ZnCrN2 in I41/amd by ML-DFT-r2SCAN => cohesion energy 4.0 eV per atom
trigonal ordered Sr0.5Ca0.5ThO3 in P321 by ML-DFT-r2SCAN => cohesion energy 6.9 eV per atom
orthorhombic InCu2O6P in Pnma by ML-r2SCAN+rVV10 => cohesion energy 4.8 eV per atom
monoclinic Be3Ni18P4Pd16Ru6 in Cm by ML-DFT-r2SCAN => cohesion energy 4.7 eV per atom